Machine-learning estimates for known or invented materials (not first-principles results):

Sc2TiO5 (space group Pnma, #62), Sc_Ti + Ti_Sc antisite pair, charge: 0 / ML-DFT-r2SCAN / ΔE for site exchange of a nearby atom pair 1.6 eV
Rh2ZnIn2 (space group Immm, #71) / ML-DFT-r2SCAN / free-carrier plasma frequency 5.7 eV
amorphous Fe–Zn–B (68 at.% Fe, 17 at.% Zn and 15 at.% B) / ML-DFT-r2SCAN (remark: a learned potential made the glass; the modulus is about 15% above a fully relaxed glass's) / tensile modulus 140 GPa
Sc2SiSe (space group I41/amd, #141), (211) slab / ML-DFT-r2SCAN / WF 4.0 eV
Ca3CuZn2Sn3 (space group P3m1, #156) / ML-DFT-r2SCAN / shear modulus 34 GPa
amorphous SiBON (24 at.% Si, 14.7 at.% B, 43.5 at.% O and 17.8 at.% N) / ML-r2SCAN with HSE06's shift (remark: a learned potential made the glass; this method failed a lab check) / estimated optical band gap (Tauc) 5.5 eV
CuInO2 (space group R-3m, #166), In_Cu + Cu_In antisite pair, charge: 0 / ML-DFT-r2SCAN / ΔE for site exchange of a nearby atom pair 2.6 eV
TiAl2/Si(110), with Ge segregated at the interface / ML-r2SCAN with HSE06 band edges (remark: this method failed a lab check) / n-type Schottky barrier 0.3 eV
amorphous Ge–Si–As–S (20 at.% Ge, 9 at.% Si, 26 at.% As and 45 at.% S) / an ML model of a learned potential / specific mass 3.1 g/cm^3
GaAs/In0.375Ga0.625As0.625P0.375 heterostructure, (110) orientation, at the in-plane lattice constant of GaAs / ML-HSE06 + SOC (remark: this method failed a lab check) / conduction band offset Ec(In0.375Ga0.625As0.625P0.375) − Ec(GaAs) -0.1 eV
Sr3Ga2P4 (space group C2/c, #15), chromium atom occupying a gallium lattice site (Cr(Ga)) / ML-DFT-HSE06 (remark: further charges may be stable) / E(0/-1) - E_VBM 0.6 eV
Mo-doped Al at 400 K / ML-DFT-r2SCAN / free energy of solute segregation to grain boundaries -0.4 eV
Na17La2Ta3W3S28 (space group I-4m2, #119), (110) slab / ML-DFT-r2SCAN / surface energy 0.3 J m⁻²
SrCa3Ge2 (space group Pmc21, #26), lithium atom occupying a strontium lattice site (Li(Sr)) / ML-DD-RSH-CAM (remark: further charges may be stable) / E(0/-1) - E_VBM 0.0 eV
Cs2SrNiF6 (space group Fm-3m) / ML-r2SCAN+U / electron band mass 19 m_0
amorphous As54Ge6Ga4Te36 / ML-DFT-HSE06 (remark: a learned potential made the glass) / estimated E_gap (excl. tail states) 1.4 eV